{"compound": "amorphous Ni72Mg17Sn11 oxide", "method": "ML-r²SCAN with HSE06's shift", "remark": "a learned potential made the glass; this method failed a lab check", "estimated Tauc optical gap [eV]": 3.4}
{"compound": "melt-quenched amorphous Ge–Te–Se (32 at.% Ge, 46 at.% Te and 22 at.% Se)", "method": "ML-r²SCAN with HSE06's shift", "remark": "a learned potential made the glass; this method failed a lab check", "estimated Tauc optical gap [eV]": 0.7}
{"compound": "melt-quenched amorphous aluminum yttrium oxide (Y/(Al+Y) = 0.13)", "method": "ML-r²SCAN with HSE06's shift", "remark": "a learned potential made the glass; this method failed a lab check", "estimated Tauc optical gap [eV]": 5.8}
{"compound": "melt-quenched amorphous Ga–Si–Te–Se (27 at.% Ga, 19 at.% Si, 16 at.% Te and 38 at.% Se)", "method": "ML-r²SCAN with HSE06's shift", "remark": "a learned potential made the glass; this method failed a lab check", "estimated Tauc optical gap [eV]": 1.5}
{"compound": "melt-quenched amorphous titanium hafnium oxide (Hf/(Ti+Hf) = 0.14)", "method": "ML-r²SCAN with HSE06's shift", "remark": "a learned potential made the glass; this method failed a lab check", "estimated Tauc optical gap [eV]": 4.0}
{"compound": "melt-quenched amorphous TaZrGaOx (Ta:Zr:Ga = 89:6:5)", "method": "ML-r²SCAN with HSE06's shift", "remark": "a learned potential made the glass; this method failed a lab check", "estimated Tauc optical gap [eV]": 4.7}
{"compound": "amorphous Ge18As5Te39Se38", "method": "ML-r²SCAN with HSE06's shift", "remark": "a learned potential made the glass; this method failed a lab check", "estimated Tauc optical gap [eV]": 1.0}
{"compound": "amorphous Se66C34 oxide", "method": "ML-r²SCAN with HSE06's shift", "remark": "a learned potential made the glass; this method failed a lab check", "estimated Tauc optical gap [eV]": 4.5}
{"compound": "melt-quenched amorphous Ta0.69Hf0.25Nb0.06Ox", "method": "ML-r²SCAN with HSE06's shift", "remark": "a learned potential made the glass; this method failed a lab check", "estimated Tauc optical gap [eV]": 4.6}
{"compound": "melt-quenched amorphous Pd–Ge–Te–Se (9 at.% Pd, 16 at.% Ge, 22 at.% Te and 53 at.% Se)", "method": "ML-r²SCAN with HSE06's shift", "remark": "a learned potential made the glass; this method failed a lab check", "estimated Tauc optical gap [eV]": 1.2}
{"compound": "melt-quenched amorphous Ta0.55Ca0.3Nb0.15Ox", "method": "ML-r²SCAN with HSE06's shift", "remark": "a learned potential made the glass; this method failed a lab check", "estimated Tauc optical gap [eV]": 4.7}
{"compound": "amorphous Si71Al29 oxynitride with 68% N", "method": "ML-r²SCAN with HSE06's shift", "remark": "a learned potential made the glass; this method failed a lab check", "estimated Tauc optical gap [eV]": 4.9}
{"compound": "amorphous Sc51Cu29W15Ta5 oxide", "method": "ML-r²SCAN with HSE06's shift", "remark": "a learned potential made the glass; this method failed a lab check", "estimated Tauc optical gap [eV]": 4.0}
{"compound": "melt-quenched amorphous Si-Y-P-O-N (cation ratio Si:Y:P = 52:35:13, N/(N+O) = 0.05)", "method": "ML-r²SCAN with HSE06's shift", "remark": "a learned potential made the glass; this method failed a lab check", "estimated Tauc optical gap [eV]": 6.1}
{"compound": "melt-quenched amorphous silicon hafnium oxide (Hf/(Si+Hf) = 0.09)", "method": "ML-r²SCAN with HSE06's shift", "remark": "a learned potential made the glass; this method failed a lab check", "estimated Tauc optical gap [eV]": 6.8}
{"compound": "amorphous Cu72Si16Mg12 oxide", "method": "ML-r²SCAN with HSE06's shift", "remark": "a learned potential made the glass; this method failed a lab check", "estimated Tauc optical gap [eV]": 3.5}
{"compound": "amorphous Ta91Ti6Ga3 oxide", "method": "ML-r²SCAN with HSE06's shift", "remark": "a learned potential made the glass; this method failed a lab check", "estimated Tauc optical gap [eV]": 4.6}
{"compound": "amorphous Al29In27Sn25Zn19 oxide", "method": "ML-r²SCAN with HSE06's shift", "remark": "a learned potential made the glass; this method failed a lab check", "estimated Tauc optical gap [eV]": 2.7}
{"compound": "melt-quenched amorphous Ta–Ge–Se–S (31 at.% Ta, 38 at.% Ge, 21 at.% Se and 10 at.% S)", "method": "ML-r²SCAN with HSE06's shift", "remark": "a learned potential made the glass; this method failed a lab check", "estimated Tauc optical gap [eV]": 1.8}
{"compound": "melt-quenched amorphous Ge–Si–P–Te (31 at.% Ge, 11 at.% Si, 18 at.% P and 40 at.% Te)", "method": "ML-r²SCAN with HSE06's shift", "remark": "a learned potential made the glass; this method failed a lab check", "estimated Tauc optical gap [eV]": 0.5}
{"compound": "melt-quenched amorphous Ga–Si–Te–Se (35 at.% Ga, 19 at.% Si, 40 at.% Te and 6 at.% Se)", "method": "ML-r²SCAN with HSE06's shift", "remark": "a learned potential made the glass; this method failed a lab check", "estimated Tauc optical gap [eV]": 1.1}
{"compound": "melt-quenched amorphous Si0.67Ti0.22B0.11Ox", "method": "ML-r²SCAN with HSE06's shift", "remark": "a learned potential made the glass; this method failed a lab check", "estimated Tauc optical gap [eV]": 4.9}
{"compound": "amorphous Sn77In10P8Zn5 oxide", "method": "ML-r²SCAN with HSE06's shift", "remark": "a learned potential made the glass; this method failed a lab check", "estimated Tauc optical gap [eV]": 2.4}
{"compound": "amorphous Hf55Li21P14Mg10 oxide", "method": "ML-r²SCAN with HSE06's shift", "remark": "a learned potential made the glass; this method failed a lab check", "estimated Tauc optical gap [eV]": 5.8}
{"compound": "melt-quenched amorphous Si–Se–S (24 at.% Si, 51 at.% Se and 25 at.% S)", "method": "ML-r²SCAN with HSE06's shift", "remark": "a learned potential made the glass; this method failed a lab check", "estimated Tauc optical gap [eV]": 2.4}
{"compound": "amorphous Co69Bi25Al6 oxide", "method": "ML-r²SCAN with HSE06's shift", "remark": "a learned potential made the glass; this method failed a lab check", "estimated Tauc optical gap [eV]": 3.5}
{"compound": "amorphous Si50La36B14 oxide", "method": "ML-r²SCAN with HSE06's shift", "remark": "a learned potential made the glass; this method failed a lab check", "estimated Tauc optical gap [eV]": 6.5}
{"compound": "amorphous Si42B40Cu18 oxide", "method": "ML-r²SCAN with HSE06's shift", "remark": "a learned potential made the glass; this method failed a lab check", "estimated Tauc optical gap [eV]": 5.0}
{"compound": "melt-quenched amorphous Te-Y-Ge-Si-O-N (cation ratio Te:Y:Ge:Si = 56:18:13:13, N/(N+O) = 0.16)", "method": "ML-r²SCAN with HSE06's shift", "remark": "a learned potential made the glass; this method failed a lab check", "estimated Tauc optical gap [eV]": 3.4}
{"compound": "amorphous Zn96B4 oxynitride with 50% N", "method": "ML-r²SCAN with HSE06's shift", "remark": "a learned potential made the glass; this method failed a lab check", "estimated Tauc optical gap [eV]": 1.9}
{"compound": "melt-quenched amorphous Mg-B-O-N (cation ratio Mg:B = 56:44, N/(N+O) = 0.8)", "method": "ML-r²SCAN with HSE06's shift", "remark": "a learned potential made the glass; this method failed a lab check", "estimated Tauc optical gap [eV]": 4.0}
{"compound": "melt-quenched amorphous Ge–As–Se (12 at.% Ge, 35 at.% As and 53 at.% Se)", "method": "ML-r²SCAN with HSE06's shift", "remark": "a learned potential made the glass; this method failed a lab check", "estimated Tauc optical gap [eV]": 1.5}